# Neural-network predictions for materials that may not exist (not simulated directly)

ZnO(11-20) [P63mc] deposited on Mg4Nb2O9(0001) [P-3c1] was studied in ML-r2SCAN+rVV10 (remark: this method failed a lab check), where its work of separation W_sep equals 1.52 J m-2.
CaO2(001) [I4/mmm] deposited on Li2CN2(101) [I4/mmm] was studied in ML-r2SCAN+rVV10 (remark: this method failed a lab check), where its work of separation W_sep equals 0.51 J m-2.